Estimated by a model fitted to DFT

Within estimated r2SCAN+rVV10, ZrTe2(0001) on a NiB(010) substrate is found to have a work of interfacial separation of 0.75 J m⁻².

SmRh(111) on a Li3TaO4(001) substrate was studied in estimated r2SCAN+rVV10 (remark: this method failed a lab check: work of separation), where its work of interfacial separation equals 1.63 J m⁻².

Within estimated r2SCAN+rVV10, LaYO3(001) on a RbO(001) substrate is found to have a work of interfacial separation of 0.3 J m⁻².

MoN(11-20) on a Fe3O4(111) substrate was studied in estimated r2SCAN+rVV10, where its work of interfacial separation equals 3.68 J m⁻².

Within estimated r2SCAN+rVV10, Ba3SnO(110) on a Ca2AsI(10-14) substrate (remark: this method failed a lab check: work of separation) is found to have a work of interfacial separation of 0.52 J m⁻².

Pd7Se4(010) on a Ta2O5(100) substrate was studied in estimated r2SCAN+rVV10 (remark: this method failed a lab check: work of separation), where its work of interfacial separation equals 0.73 J m⁻².

Within estimated r2SCAN+rVV10, Nb(110) on a ZrS(001) substrate is found to have a work of interfacial separation of 2.46 J m⁻².

Co2MnGa(110) on a cubic PbTiO3(100) substrate was studied in estimated r2SCAN+rVV10 (remark: this method failed a lab check: work of separation), where its work of interfacial separation equals 1.98 J m⁻².

CuMnAs(001) on a Ru(0001) substrate was studied in estimated r2SCAN+rVV10, where its work of interfacial separation equals 4.13 J m⁻².

Within estimated r2SCAN+rVV10, P63/mmc Mg(10-10) on P63/mmc Hf(10-11) is found to have a work of interfacial separation of 2.43 J m⁻².

Pnma PdGe(101) on P42/mnm SnO2(100) was studied in estimated r2SCAN+rVV10 (remark: this method failed a lab check: work of separation), where its work of interfacial separation equals 1.13 J m⁻².

Ru(10-11) on a Fe2B(101) substrate was studied in estimated r2SCAN+rVV10, where its work of interfacial separation equals 4.93 J m⁻².